ML-r2SCAN gives Sb2NbO3 [P4/mmm] a cohesive energy Ec of 4.87 eV per atom.
ML-r2SCAN predicts that Er2In5Sn3GeAu2 [P63/mmc, no. 194] has a cohesive energy Ec of 3.49 eV per atom.
ML-r2SCAN+rVV10 gives K2YInS4 [P-3m1] a cohesive energy Ec of 4.31 eV per atom.
ML-r2SCAN predicts that Sr7V3O2 [Cmmm, no. 65] has a cohesive energy Ec of 3.52 eV per atom.
ML-r2SCAN+rVV10 gives Sc(H2AsO4)3 [R3c] a cohesive energy Ec of 4.29 eV per atom.
ML-r2SCAN gives Y3Pd2Cu3 [Cmcm, no. 63] a cohesive energy Ec of 4.52 eV per atom.
ML-r2SCAN gives La5PtGa3P [Imm2, no. 44] a cohesive energy Ec of 4.70 eV per atom.
ML-r2SCAN gives LaPtF7 [P21/c, no. 14] a cohesive energy Ec of 4.61 eV per atom.